Machine-learning estimates, not calculations

* wurtzite gallium(III) nitride (space group P63mc, No. 186), Y_{Ga}–Zn_{Ga} complex: ML-estimated HSE06 (remark: shallow levels aren't counted) (−/0) level relative to the valence band maximum 0.4 eV
* Si2N2O (space group Cmc21), W on Si's site next to a vacancy of N: estimated HSE06 (remark: shallow levels aren't counted) (3−/2−) level relative to the valence band maximum 6.52 eV
* zircon-type ZrSiO4, Li_{Si}–Nb_{Zr} complex: estimated HSE06 (remark: shallow levels aren't counted) (3−/2−) level relative to the valence band maximum 5.07 eV
* quartz (silicon dioxide) (space group P3221, No. 154), F_{i}–N_{i} complex: ML-estimated HSE06 (remark: shallow levels aren't counted) (2−/−) level relative to the valence band maximum 4.99 eV
* hafnium zirconate (HfZrO4) (space group Pc, No. 7), Be_{Zr}–V_{Zr} complex, chemically ordered alloy: estimated HSE06 (remark: shallow levels aren't counted) (3−/2−) level relative to the valence band maximum 1.99 eV
* polar orthorhombic hafnium dioxide (space group Pca21, No. 29), N_{O}–Cu_{i} complex: ML-estimated HSE06 (remark: shallow levels aren't counted) (3+/5+) level relative to the valence band maximum 1.23 eV
* 3C-carborundum (space group F-43m, No. 216), Au_{Si}–C_{Si} complex: ML-HSE06 (remark: shallow levels aren't counted) (−/0) level relative to the valence band maximum 0.9 eV
* wurtzite zinc(II) oxide, Sc_{Zn}–Zn_{i} complex: ML-predicted HSE06 (remark: shallow levels aren't counted) (+/3+) level relative to the valence band maximum 2.2 eV
* β-trisilicon tetranitride, Sn_{Si}–V_{Si} complex: estimated HSE06 (remark: shallow levels aren't counted) (−/0) level relative to the valence band maximum 1.31 eV
* zinc-blende aluminium arsenide (space group F-43m, No. 216), Nb_{Al}–H_{i} complex: ML-HSE06 (remark: shallow levels aren't counted) (−/0) level relative to the valence band maximum 1.62 eV
* diamond-cubic Ge (space group Fd-3m), S on Ge's site next to Ti on Ge's site: ML-predicted HSE06 (remark: shallow levels aren't counted) (+/2+) level relative to the valence band maximum 0.2 eV
* rutile germanium oxide, V_{Ge}–Mn_{i} complex: ML-HSE06 (remark: shallow levels aren't counted) (2+/3+) level relative to the valence band maximum 0.46 eV
* β-gallia (space group C2/m, No. 12), As_{Ga}–Mn_{Ga} complex: ML-HSE06 (remark: shallow levels aren't counted) (−/0) level relative to the valence band maximum 3.33 eV
* diamond (carbon), S_{C}–Mn_{i} complex: ML-predicted HSE06 (remark: shallow levels aren't counted) (−/0) level relative to the valence band maximum 4.75 eV
* 2H-aluminium nitride, Zr_{Al}–Cr_{i} complex: ML-estimated HSE06 (remark: shallow levels aren't counted) (+/2+) level relative to the valence band maximum 2.89 eV
* 2H-molybdenum(IV) sulfide (space group P63/mmc, No. 194), Te_{S}–Ni_{i} complex: ML-estimated HSE06 (remark: shallow levels aren't counted) (0/+) level relative to the valence band maximum 0.74 eV
* cubic Sc2O3 (space group Ia-3), Ca on Sc's site next to Fe on Sc's site: ML-predicted HSE06 (remark: shallow levels aren't counted) (+/2+) level relative to the valence band maximum 0.29 eV
* rutile stannic oxide, Br_{O}–V_{O} complex: surrogate HSE06 (remark: shallow levels aren't counted) (+/3+) level relative to the valence band maximum 2.02 eV
* ceria (cerium(IV) oxide), Be_{Ce}–K_{i} complex: ML-HSE06 (remark: shallow levels aren't counted) (2−/−) level relative to the valence band maximum 3.33 eV
* zinc-blende SiGe, Cu_{Ge}–Nb_{Ge} complex, chemically ordered alloy: ML-estimated HSE06 (remark: shallow levels aren't counted) (2−/−) level relative to the valence band maximum 0.76 eV
* alpha-aluminium oxide (space group R-3c, No. 167), Ca_{Al}–Fe_{Al} complex: estimated HSE06 (remark: shallow levels aren't counted) (−/0) level relative to the valence band maximum 1.76 eV
* bixbyite indium sesquioxide (space group Ia-3, No. 206), V_{In}–K_{i} complex: estimated HSE06 (remark: shallow levels aren't counted) (2−/+) level relative to the valence band maximum 1.63 eV
* baddeleyite (zirconium oxide), Lu_{Zr}–Mg_{Zr} complex: ML-HSE06 (remark: shallow levels aren't counted) (3−/−) level relative to the valence band maximum 1.69 eV
* tungstenite (tungsten disulphide) (space group P63/mmc, No. 194), I_{S}–V_{W} complex: surrogate HSE06 (remark: shallow levels aren't counted) (2−/−) level relative to the valence band maximum 1.02 eV